Surrogate-model predictions

{"formula": "NiSi2(111) on SrZn2As2(10-11)", "xc": "estimated r2SCAN+rVV10", "remark": "this method failed a lab check: work of separation", "separation work [J/m2]": 0.88}
{"formula": "VTc(111) on PdTe(10-10)", "xc": "estimated r2SCAN+rVV10", "separation work [J/m2]": 3.05}
{"formula": "CuPd(110)/CdF2(111) (fluorite type) interface", "xc": "estimated r2SCAN+rVV10", "remark": "this method failed a lab check: a work of adhesion's change between two substrates", "ideal work of separation (W_sep) [J/m2]": 0.83}
{"formula": "Amm2 BaTiO3(100) on Fdd2 Ba3P4(110)", "xc": "estimated r2SCAN+rVV10", "separation work [J/m2]": 1.02}
{"formula": "Ni3N(10-11) on NiB(010)", "xc": "estimated r2SCAN+rVV10", "separation work [J/m2]": 4.11}
{"formula": "P63/mmc AuSn(10-11) on Fd-3m Y2Ti2O7(110)", "xc": "estimated r2SCAN+rVV10", "remark": "this method failed a lab check: work of separation", "separation work [J/m2]": 0.7}
{"formula": "ZrTe5(010) on Ta4AlC3(0001)", "xc": "estimated r2SCAN+rVV10", "separation work [J/m2]": 1.8}
{"formula": "P4/mmm PdHg(111) on Fm-3m Au(100)", "xc": "estimated r2SCAN+rVV10", "separation work [J/m2]": 2.3}
{"formula": "Pd7Se2(100) on ThNi2(0001)", "xc": "estimated r2SCAN+rVV10", "separation work [J/m2]": 3.55}
{"formula": "P63/mmc Mg(10-11) on Fm-3m YH2(111)", "xc": "estimated r2SCAN+rVV10", "separation work [J/m2]": 1.18}
{"formula": "VN(100) on Fe3O4(100)", "xc": "estimated r2SCAN+rVV10", "separation work [J/m2]": 2.97}
{"formula": "ScPt3(110) on Si(110)", "xc": "estimated r2SCAN+rVV10", "remark": "this method failed a lab check: work of separation", "separation work [J/m2]": 4.25}
{"formula": "Zn(0001) on Al-ended AlB2(0001) (aluminium diboride structure)", "xc": "estimated r2SCAN+rVV10", "remark": "this method has passed no lab check, and failed one on pairs that react", "ideal work of separation (W_sep) [J/m2]": 1.29}
{"formula": "MgCu2(100) on ZrN(100)", "xc": "estimated r2SCAN+rVV10", "separation work [J/m2]": 1.88}
{"formula": "Mo2GaC(10-10) on VIr3(100)", "xc": "estimated r2SCAN+rVV10", "separation work [J/m2]": 3.72}
{"formula": "R3m NiS(02-21) on P-3m1 MgBr2(0001)", "xc": "estimated r2SCAN+rVV10", "remark": "this method failed a lab check: work of separation", "separation work [J/m2]": 0.22}
{"formula": "Immm RbO(001) on Pnnm OsAs2(101)", "xc": "estimated r2SCAN+rVV10", "separation work [J/m2]": 0.46}
{"formula": "YP(100) on V(110)", "xc": "estimated r2SCAN+rVV10", "separation work [J/m2]": 2.64}
{"formula": "TiSi(110) on Na2S5(011)", "xc": "estimated r2SCAN+rVV10", "remark": "this method failed a lab check: work of separation", "separation work [J/m2]": 1.69}
{"formula": "Al(001)/Ti-terminated Ti2AlC(0001) (211 MAX type) interface", "xc": "estimated r2SCAN+rVV10", "remark": "this method has passed no lab check, and failed one on pairs that react", "ideal work of separation (W_sep) [J/m2]": 4.08}
{"formula": "ZrPtGe(001) on SrAg5(10-10)", "xc": "estimated r2SCAN+rVV10", "separation work [J/m2]": 2.07}
{"formula": "Cu(110) on PtS(101)", "xc": "estimated r2SCAN+rVV10", "remark": "this method failed a lab check: work of separation", "separation work [J/m2]": 2.11}
{"formula": "TmMg(100) on Li3N(10-10)", "xc": "estimated r2SCAN+rVV10", "remark": "this method failed a lab check: work of separation", "separation work [J/m2]": 1.76}
{"formula": "TlErS2(0001) on Ge(111)", "xc": "estimated r2SCAN+rVV10", "separation work [J/m2]": 0.57}